| compound | symmetry | case | method | remark | result |
|---|---|---|---|---|---|
| La | P6_3/mmc | dilute solid solution of yttrium | ML-r2SCAN | - | solution energy relative to the elemental solute 0.16 eV |
| Gd3ReO7 | Cmcm | - | ML-r2SCAN | - | hole effective mass 3.20 m₀ |
| Sb5Se5S2 | P-3m1 | - | ML-r²SCAN+rVV10 | - | shear modulus G 15.2 GPa |
| Na2ZnTiO4 | Pca2_1 | - | an ML model of a calculation of effective masses (r²SCAN on HSE06's structure, without spin-orbit coupling) | - | avg. m_h* 6.9 m₀ |
| HfO2 covered by crystalline AuAlN2, interfacial oxygen 4.5 nm⁻² | - | - | ML-r2SCAN | a learned potential made the glass | work of adhesion W_ad for rigid separation 3.64 J/m2 |
| RbOH | Pnma | H vacancy | ML-r²SCAN with HSE06 band edges | further charges may be stable | (0/−) CTL above the VBM 2.77 eV |
| rocksaline MgMoN2(0001)/tetragonal CuInSe2(101) | - | - | ML-r²SCAN+rVV10 with HSE06 band edges | - | VBM of MgMoN2 relative to CuInSe2 0.75 eV |
| HfW2O8 | P213 | Ce on Hf's site, in the growth that favours it most | ML-r²SCAN with HSE06 band edges | further charges may be stable | formation energy (E_F = E_g/2) 0.90 eV |
| Cu(001)/VC(110) (rock salt type) interface | - | - | ML-r²SCAN+rVV10 | this method failed a lab check | work of separation 3.65 J/m2 |
| Dy6RuCd5 | Cmmm | V_Dy[0], Dy-rich | ML-r2SCAN | - | E_form 1.94 eV |
| Cs2MnSb4O12 | P2_1/c | - | ML-r²SCAN+U | - | hole effective mass 19.0 m₀ |
| 55TeO2-45BaO glass (mol%) | - | - | ML-r²SCAN+rVV10 | a learned potential made the glass | Young's modulus of elasticity 32.0 GPa |
| Sr8Pb4Se9Br2Cl | Fmm2 | neutral Br vacancy, Br-rich | ML-r²SCAN+rVV10 | - | E_form 3.62 eV |
| Pm-3m TmAu(111) on P42/mnm SnO2(110) | - | - | ML-r²SCAN+rVV10 with HSE06 band edges | this method failed a lab check; 4f levels left out | electron barrier height -0.62 eV |
| Nd2Fe2In | Immm | (031) face | ML-RPBE | - | ΔE_CO* (RPBE) -1.89 eV |
| ScNb2Bi | P4/nmm | - | ML-r2SCAN | - | estimated band gap 0.00 eV |
| Zn3Sc2N4 | P-3m1 | - | ML-r2SCAN | - | ΔE_f -0.90 eV per atom |
| Hf2Cu/4H-SiC(000-1) Schottky contact | - | - | ML-r²SCAN with HSE06 band edges | this method failed a lab check | electron barrier height 1.00 eV |
| Zn3(AsO4)2 | P-1 | (11-1) face, from the bulk band edges | ML-HSE06 | - | IP 8.93 eV |
| CaHPO4·2H2O | Cc | - | ML-r²SCAN+rVV10 | - | effective mass of electrons 0.52 m₀ |
| Hf2Mo4Cu3C3 | C2/c | - | ML-r2SCAN | - | intraband plasma frequency 2.39 eV |
| Ba2Ca2Lu2Zr13Fe2 | Cmcm | - | ML-r2SCAN | - | estimated band gap 0.00 eV |
| Hf | P6_3/mmc | dilute solid solution of cobalt | ML-r2SCAN | - | solution energy relative to the elemental solute 1.07 eV |
| TiGeNOF9 | Pc | - | ML-r2SCAN | - | effective mass of electrons 24.3 m₀ |
| Ag | Fm-3m | dilute Sc solute | ML-r2SCAN | - | solution energy relative to the elemental solute -0.50 eV |
| Zn2Cd4GeSe8 | P-1 | (11-1) face | ML-r²SCAN+rVV10 | - | surface energy per unit area 0.46 J/m2 |
| amorphous Ge50Sb50 oxide | - | - | ML-r2SCAN | a learned potential made the glass | static dielectric constant ε_0 10.4 |
| anticotunnite Mg2Ge | - | Mg vacancy (V_Mg) diffusion, path: the easiest | ML-r²SCAN on a learned potential's paths | - | migration energy 0.36 eV |
| Gd2Ni2O5 | Pnnm | (110) face, from the bulk band edges | ML-r²SCAN+U | - | IP 4.56 eV |
| tetragonal Bi2O2Se(112)/wurtz-stannite AgCd2GaS4(110) | - | - | ML-r²SCAN+rVV10 with HSE06 band edges | - | VBM of Bi2O2Se relative to AgCd2GaS4 0.16 eV |
| amorphous Se76Mg24 oxide | - | - | ML-HSE06 | a learned potential made the glass | estimated bandgap energy with band tails included 4.38 eV |
| LiTi8V3Sn4 | P4_2/mmc | - | ML-r²SCAN, quasi-harmonic to first order | - | mean linear thermal expansion coefficient at 300 K from r2SCAN 10.2 10⁻⁶/K |